Surrogate-model predictions for real and hypothetical materials:

Compound, Symmetry, Functional, CBM effective mass [m_e]
BH2MnNO6, "P-1, #2", ML-r2SCAN+U, 9.1